Machine-learning estimates, not calculations

ML-predicted DFT-HSE06 run on cubic C (carbon) (space group Fd-3m), N interstitial neighboring a substitutional Ga atom (remark: shallow levels aren't counted) finished: double acceptor level (1-/2-) above E_v = 4.35 eV
estimated DFT-HSE06 run on zinc-blende Si0.5Ge0.5, Na interstitial neighboring Cd at the Ge position, ordered alloy structure finished: association energy for Cd(Ge)^2- + Na(i)^1+ → (Cd(Ge)–Na(i))^1- (> 0 is attractive) = 0.93 eV
estimated DFT-HSE06 run on monoclinic gallium sesquioxide, N at the O position neighboring Al at the Ga position finished: association energy for Al(Ga)^0 + N(O)^3+ → (Al(Ga)–N(O))^3+ (> 0 is attractive) = -0.31 eV
ML-estimated DFT-HSE06 run on 4H-carborundum, Cl at the C position neighboring Cl at the C position finished: association energy for Cl(C)^1+ + Cl(C)^2+ → (Cl(C)–Cl(C))^3+ (> 0 is attractive) = 0.07 eV
ML-DFT-HSE06 run on rutile tin(IV) oxide, F at the O position neighboring C at the O position finished: association energy for E_F at the CBM (> 0 is attractive) = 0.72 eV
surrogate DFT-r2SCAN run on cubic ZrN (zirconium(III) nitride) (space group Fm-3m), vacancy-assisted diffusion of substitutional Sc on Zr sites, rock-salt finished: migration barrier = 3.67 eV
estimated DFT-HSE06 run on Si (elemental silicon), vanadium interstitial neighboring a substitutional Pd atom finished: association energy for Pd(Si)^0 + vanadium(i)^1+ → (Pd(Si)–vanadium(i))^1+ (> 0 is attractive) = 1.26 eV
ML-predicted DFT-HSE06 run on α-aluminum(III) oxide (space group R-3c), vacant Al site neighboring Ba at the Al position (remark: shallow levels aren't counted) finished: transition level (3-/4-) above E_v = 3.18 eV